Surrogate-model predictions

We ran ML-predicted r2SCAN+rVV10 on I41md NbP(101) on Pm-3m YPd3(111) and found that its work per unit area to separate the interface into two free surfaces is 2.9 J/m2.
We ran ML-predicted r2SCAN+rVV10 on Ti2C(100) on a SiB3(100) substrate (remark: this method failed a lab check: work of separation) and found that its work per unit area to separate the interface into two free surfaces is 4.1 J/m2.
When Im-3m Fe(110) on Ia-3 Lu2O3(110) is calculated with ML-predicted r2SCAN+rVV10 (remark: this method failed a lab check: work of separation), the work per unit area to separate the interface into two free surfaces is 1.3 J/m2.
When RuP2(010) on a Sm2O2S(01-11) substrate is calculated with ML-predicted r2SCAN+rVV10, the work per unit area to separate the interface into two free surfaces is 0.8 J/m2.